compound	space group	functional	remark	maximum zone-center phonon frequency (no LO-TO splitting) [cm-1]
LuNi<sub>3</sub>Zr<sub>3</sub>F<sub>21</sub>	P42<sub>1</sub>2	ML-PBE0	without LO-TO splitting	651